Calculated results with some random noise added

approximate DFT-r2SCAN run on bixbyite Y2O3 in Ia-3, fluorine diffusing interstitially, q = -1 finished: migration barrier for 3D percolation = 1.53 eV
approximate DFT-r2SCAN run on AlAs in F-43m, Hf migration by the interstitial mechanism, zinc-blende, charge +1, unpaired electrons: 3 (remark: If the spin changes on the way, to 1 unpaired electrons, the barrier in r2SCAN could be as low as 1.39 eV) finished: migration barrier for 3D percolation = 2.13 eV
approximate DFT-r2SCAN run on CdTe, tin diffusing interstitially, q = +2 finished: migration barrier for 3D percolation = 0.85 eV
approximate DFT-r2SCAN run on zinc-blende BN in F-43m, fluorine diffusing interstitially, q = +1 (remark: r2SCAN's barrier changed by +0.38 eV from the smaller supercell to the larger, so it may not be converged in the cell's size) finished: migration barrier for 3D percolation = 1.64 eV
approximate DFT-r2SCAN run on Si, lithium diffusing interstitially, q = +1 finished: migration barrier for 3D percolation = 0.58 eV
approximate DFT-r2SCAN run on GaSb, calcium diffusing interstitially, q = +2 finished: migration barrier for 3D percolation = 1.5 eV
approximate DFT-HSE06 run on β-Ga2O3 in C2/m, arsenic diffusing interstitially, q = +3 finished: migration barrier along [0 1 0] = 0.92 eV
approximate DFT-r2SCAN run on anatase TiO2 in I41/amd, gallium diffusing interstitially, q = +3 finished: migration barrier for 3D percolation = 0.56 eV